Surrogate-model predictions

| compound | method | remark | work of separation W_sep [J m-2] |
|---|---|---|---|
| Pnnm RuAs2(101) on R-3m CuCrO2(1-102) | surrogate r2SCAN+rVV10 | - | 1.31 |
| tetragonal CrO2 (101)/orthorhombic Ca2SnO4 (111) stack | surrogate r2SCAN+rVV10 | this method failed a lab check: work of separation | 1.66 |
| orthorhombic TiGe2 (111)/hexagonal Sc5Ge3 (10-11) stack | surrogate r2SCAN+rVV10 | - | 2.45 |
| cubic Mg3NF3 (100)/half-Heusler TaRuSb (110) stack | surrogate r2SCAN+rVV10 | - | 1.12 |
| trigonal La2O2S (0001)/monoclinic LaNbO4 (110) stack | surrogate r2SCAN+rVV10 | - | 0.9 |
| zinc-blende BeTe (110)/InSe (0001) [P63/mmc] stack | surrogate r2SCAN+rVV10 | - | 0.17 |
| Fm-3m Al(110) on I4/mmm Bi2O2Te(103) | surrogate r2SCAN+rVV10 | this method failed a lab check: work of separation | 1.21 |
| Zn (0001) coating on HfSiO4 (100) | surrogate r2SCAN+rVV10 | this method failed a lab check: a work of adhesion's change between two substrates | 0.54 |
| Zr (0001) coating on AlN (10−10) | surrogate r2SCAN+rVV10 | this method failed its lab check | 2.88 |
| Pca21 Bi2MoO6(100) on Fm-3m LiF(100) | surrogate r2SCAN+rVV10 | - | 0.47 |
| hexagonal BN (0001)/trigonal SrMg2Bi2 (0001) stack | surrogate r2SCAN+rVV10 | - | 0.37 |
| tetragonal TaO2 (100)/orthorhombic Ag5SbS4 (010) stack | surrogate r2SCAN+rVV10 | this method failed a lab check: work of separation | 0.61 |